Machine-learning estimates, not calculations

- HfZrO4 (Pc), Mn on Zr's site next to a vacancy of Zr, an ordered alloy: estimated HSE06 (remark: shallow levels aren't counted) position of the -6/-7 level above the VBM 5.13 eV
- fluorite-type CoSi2, substitutional Zr on the Si sublattice diffusing with a Si vacancy: ML-estimated r2SCAN migration barrier 2.06 eV
- InGaZnO4 (P2/m), Fe on In's site next to Sc on Zn's site, an ordered alloy: surrogate HSE06 (remark: shallow levels aren't counted) transition level above valence band (+1/0) 2.2 eV
- bixbyite In2O3, Ca on the In sublattice and substitutional W on the In site side by side: ML-HSE06 neutral complex dissociation energy 3.34 eV
- α-Al2O3, Be on Al's site next to Hf on Al's site: ML-estimated HSE06 complex binding energy for total charge -2 0.08 eV
- 4H-SiC, C in place of one Si atom next to Ta replacing a C atom: ML-HSE06 (remark: shallow levels aren't counted) +2/+1 level relative to the VBM 0.53 eV
- wurtzite AlN (P63mc), complex of Sc replacing an Al atom and Sr on the Al site: ML-estimated HSE06 (remark: shallow levels aren't counted) CBM-referenced depth of ε(+2/+1) 5.59 eV
- rutile GeO2 (P42/mnm), one K atom in an interstitial position and substitutional Li on the Ge site on neighbouring sites: surrogate HSE06 energy released by the reaction Li_Ge(-3) + K_i(+1) → Li_Ge–K_i(-2) 1.99 eV
- β-Ga2O3, 1NN complex of Hf substituting for Ga with the Mo-on-Ga substitution: ML-HSE06 binding energy (positive if they attract) (Hf_Ga(+1) + Mo_Ga(+2) → Hf_Ga–Mo_Ga(+3)) -0.69 eV
- monoclinic HfO2, Li_Hf-N_O complex: estimated HSE06 binding energy associated with Li_Hf(-3) + N_O(+2) → Li_Hf–N_O(-1) 2.55 eV
- bixbyite Y2O3, Ag on Y's site next to C on O's site: surrogate HSE06 fixed-charge binding energy for Ag_Y(-2) + C_O(-1) → Ag_Y–C_O(-3) 0.08 eV
- sinoite (Si2N2O), Cl substituting for O paired with Si substituting for O: ML-estimated HSE06 (remark: shallow levels aren't counted) thermodynamic -1/-3 level above the valence band 5.48 eV
- monoclinic ZrO2, complex of a Ni_Zr substitution and a hydrogen atom at an interstitial site: ML-predicted HSE06 (remark: shallow levels aren't counted) ε(-3/-4) above the valence band maximum 5.2 eV
- BN (F-43m), N interstitial and the Cu_i defect on neighbouring sites: estimated HSE06 complex binding energy, Cu_i(+1) + N_i(+1) → Cu_i–N_i(+2) 0.72 eV
- wurtzite ZnO, F interstitial adjacent to one Ga atom in place of a host Zn atom: ML-HSE06 binding energy (positive if they attract) (Fermi level at mid-gap) 0.64 eV
- zinc-blende GaAs, interstitial Hf atom, q = +2: surrogate r2SCAN migration enthalpy 1.62 eV